Predictions of a model fitted to DFT for possibly hypothetical materials (not simulated directly):

YMgAlS4 (Imma) by ML-r²SCAN → minimum lattice thermal conductivity 0.98 W/mK
Zr3ScTc6Sb4 (C2/m) by ML-r²SCAN (remark: probably metallic, and in good metals electrons carry most of the heat) → minimum lattice thermal conductivity 0.91 W/mK